ML estimates for known or invented materials (not first-principles results):

[ML-r2SCAN+rVV10] a-Sb15C25Te60 (mass density 2.504 g cm⁻³) (remark: a learned potential made the glass): formation energy per atom (E_form) = 0.3 eV/atom
[ML-r2SCAN+rVV10] a-C66H34 (at.%, mass density 2.469 g cm⁻³) (remark: a learned potential made the glass): formation energy per atom (E_form) = 0.3 eV/atom
[ML-r2SCAN+rVV10] amorphous Al84Si10B6 oxynitride with 61% N (remark: a learned potential made the glass): formation energy per atom (E_form) = -2.0 eV/atom
[ML-r2SCAN+rVV10] a-Ba0.51W0.49O1.566N0.276 (remark: a learned potential made the glass): formation energy per atom (E_form) = -2.6 eV/atom
[ML-r2SCAN+rVV10] amorphous Nb91Bi5Hf4 oxide (remark: a learned potential made the glass): formation energy per atom (E_form) = -2.8 eV/atom
[ML-r2SCAN+rVV10] amorphous Sb34S66 (remark: a learned potential made the glass): formation energy per atom (E_form) = -0.2 eV/atom
[ML-r2SCAN+rVV10] amorphous 83.7ZrO2·16.3Al2O3 (remark: a learned potential made the glass): formation energy per atom (E_form) = -3.5 eV/atom
[ML-r2SCAN+rVV10] a-(HfO2)0.81(ZnO)0.19 (remark: a learned potential made the glass): formation energy per atom (E_form) = -3.4 eV/atom
[ML-r2SCAN+rVV10] amorphous Nb55Ni34Al11 oxynitride with 10% N (remark: a learned potential made the glass): formation energy per atom (E_form) = -2.5 eV/atom
[ML-r2SCAN] amorphous Ti72La19N9 (remark: a learned potential made the glass): formation energy per atom (E_form) = -0.1 eV/atom
[ML-r2SCAN+rVV10] a-W12B23N39H26 (mass density 2.492 g cm⁻³) (remark: a learned potential made the glass): formation energy per atom (E_form) = -0.6 eV/atom
[ML-r2SCAN+rVV10] a-(In2O3)0.379(ZnO)0.359(SnO2)0.262 (remark: a learned potential made the glass): formation energy per atom (E_form) = -1.7 eV/atom